a-Ge17Si40Se43 was studied in ML-r2SCAN with HSE06's shift (remark: a learned potential made the glass; this method failed a lab check), where its predicted Tauc-plot optical bandgap equals 1.40 eV.
monoclinic copper palladium platinum oxide Cu5Pd3PtO10 [P21/c] was studied in ML-DFT-r2SCAN, where its bulk modulus B equals 178 GPa.
Within ML-r2SCAN and HSE06, orthorhombic Na2RbBO3 [Pmmn] is found to have a low-frequency dielectric constant of 6.54.
Within ML-DFT-HSE06, N substituting for Sb (NSb) in monoclinic cesium indium antimonide Cs3InSb2 [C2/m] (remark: further charges may be stable) is found to have an E(0/1-) - E_VBM of 1.27 eV.
triclinic ordered AsOBr0.5Cl0.5 [P1] was studied in ML-r2SCAN+rVV10, where its average electron effective mass equals 1.06 m0.
P63/mmc YCuO2(11-20) on Fddd Sc2Se3(001) was studied in ML-r2SCAN+rVV10 with HSE06 band edges, where its valence-band edge of the film above that of the substrate equals -0.98 eV.
the InAs0.1875P0.375Sb0.4375/InAs1−xSbx (x = 0.3125) interface on a (001) ZnTe substrate was studied in ML-HSE06 + SOC (remark: this method failed a lab check), where its conduction-band edge of the second layer above that of the first layer equals -0.28 eV.
single-layer GeS supported on Rh(111) was studied in ML-r2SCAN+rVV10 with HSE06 band edges (remark: this method failed a lab check), where its φBn equals 0.89 eV.